Estimates, from a fitted model

ML-estimated volume per atom [Å³]:
As₁₂O₅₅Rb₆U₆: 16.24
Ba3GdU2O9: 16.77
H₄O₁₀SnU₂: 12.60
Zn6Th5O16: 13.13
Te₁.₈₈Th₀.₁₂Pd: 24.3
Cl₂H₄O₄U: 14.30
C₃LiO₃Pa₃Sr: 14.81
H₄O₁₀ThV₄: 9.72
Th8Cr: 30.5
As₃F₁₇O₂U: 15.06
ThAlS (thorium aluminum sulfide): 22.6
UZr0.4Ti1.6O6: 12.42
Ag₃Rb₃S₁₃U₃V₃: 23.8
U-Hg compound UHg₃: 22.8
U-Ni-Fe compound UNiFe: 14.70
Na₆U₅V₂O₂₃ (sodium uranium vanadium oxide): 14.39